# Output of a DFT surrogate for possibly hypothetical materials

ML-r2SCAN+rVV10 predicts that Sn2MoO5 (space group P21/c) (remark: without LO-TO splitting) has a maximum zone-center phonon frequency (no LO-TO splitting) of 910 1/cm. ML-r2SCAN+U predicts that ZnV6LiKO11 (space group Immm, orthorhombic) (remark: without LO-TO splitting) has a maximum zone-center phonon frequency (no LO-TO splitting) of 697 1/cm. ML-r2SCAN+rVV10 gives CrTaS5 (space group P21/m) (remark: without LO-TO splitting) a maximum zone-center phonon frequency (no LO-TO splitting) of 501 1/cm. ML-r2SCAN predicts that RbVP2O8 (space group R-3, rhombohedral) (remark: without LO-TO splitting) has a maximum zone-center phonon frequency (no LO-TO splitting) of 1219 1/cm. ML-r2SCAN+rVV10 gives TaAg3Se2S2 (space group Cmm2, orthorhombic) (remark: without LO-TO splitting) a maximum zone-center phonon frequency (no LO-TO splitting) of 374 1/cm. ML-r2SCAN predicts that PbSi4O9 (space group P4/mmm, tetragonal) (remark: without LO-TO splitting) has a maximum zone-center phonon frequency (no LO-TO splitting) of 1223 1/cm. ML-r2SCAN gives CsCeF5 (space group P21/c) (remark: without LO-TO splitting) a maximum zone-center phonon frequency (no LO-TO splitting) of 518 1/cm. ML-r2SCAN+rVV10 predicts that ZrSeO (space group C2/c, monoclinic) (remark: without LO-TO splitting) has a maximum zone-center phonon frequency (no LO-TO splitting) of 606 1/cm.